Rough figures, taken from calculations and perturbed at random.

The approximate HSE06 result for the 3D migration energy barrier E_m of interstitial Ni diffusion in Al5 O12 Y3 (Ia-3d, no. 230, garnet, net charge 0) is 1.03 eV.
With the approximate r2SCAN functional, the acceptor ionization energy (0/−1) for a N_Si-C_i pair in diamond cubic Si (Fd-3m, no. 227) works out to 0.7 eV.
Question: For interstitial Hf diffusion in Ge1 O2 (P3_121, no. 152, α-quartz, net charge +4), what is the migration barrier along [0 0 1] in approximate r2SCAN? Answer: 1.3 eV.
The approximate r²SCAN+rVV10 with HSE06 band edges number for the ΔE_c (SrCaSi relative to HfS2) of SrCaSi (001) (Pnma)/HfS2 (0001) (P-3m1) is 0.59 eV.
Density functional theory with approximate r²SCAN with hybrid band edges puts the hole barrier height for the interface between a-Hf0.8Nb0.2O2.1 and 4H-SiC (remark: a learned potential made the glass) at about 1.84 eV.
Method: approximate HSE06 + SOC; property: electron Schottky barrier shift Δφ_Bn; structure: S replacing Ge on the amorphous side of the Ti0.50(Si,Ge)0.50/Si0.5Ge0.5 contact (site 24 of wide sample 6, 7-fold Ti coordination); value: about -0.05 eV.
What does approximate HSE06 give for the charge-state transition level (−3/−4) referenced to the VBM of a Va_O-Va_Y pair in cubic Y2O3 (Ia-3, no. 206) (remark: at or just beyond a band edge in HSE06)? 5.9 eV.
